Estimates, from a fitted model

Columns: ML-estimated band-gap energy [eV]; ML-estimated high-frequency dielectric constant; ML-estimated Young's modulus [GPa]; ML-estimated Debye temperature θ_D [kelvins]
ZnSrSiSe4 3.21 5.5 52 230
Na0.1K0.9Ag2PSe4 2.18 6.3 31.1 170
Ba3Pr3In12Cu3Se23 1.36 8.1 55 200
Fe2HgS4 (Fd-3m, no. 227) 0.73 9.1 57 230
SiPNi 0.65 18.3 196 520
Rb2Pd0.08Pt0.92I6 1.23 5.5 16.2 110
AlLi6BaSbS7 2.83 4.68 52 310
Na2B12I12N8O17 2.93 3.21 22.8 190
Bi4BrCl2.85O4F0.15 3.06 5.8 67 190
N0.63O0.37 4.26 2.63 9.8 190
CuMn0.63Al0.37Se2 1.71 7.4 52 220
HYbO2 4.56 3.57 143 400
TiO1.96S0.04 3.04 6.2 241 710
Te5Sr2GaIn (Cmc2_1, no. 36) 1.23 7.6 39.6 170
HfHo2Te5 0.28 12.3 72 200
EuAlCuTe3 1.53 8.1 46.4 180
ZnBaPO4 5.79 2.87 81 350
InAs0.28P0.72 (F-43m) 1.11 9.9 81 280
Li2TeMo0.7Se0.3O6 (P2_1/c, no. 14) 3.81 3.59 59 320
SnNiNa2Sb10O19 2.75 4.26 54 270
Ce3Sb4Pt3 (I-43d) 0.17 19.8 122 240
Eu0.9Sn0.1O 1.21 7.1 124 330
Mg0.85Li0.15O 7.46 2.95 267 890
CsNaMoWO7 3.59 3.18 47.7 240
C9H10Br0.1Cl1.9P2 3.43 2.92 8.9 210
KSBr 2.55 3.23 17.1 160
AgCo2OF5 1.64 3.68 68 280
CoSbSe3 0.82 15.2 53 210
MnO0.9F0.1 4.19 4.29 129 480
Ba2As1.02Sb0.98S5 (P2_1, no. 4) 1.97 6.1 41.1 220
CoFeZnO4 1.64 5.1 190 540
MgLi4Ge2S6 3.20 4.73 57 350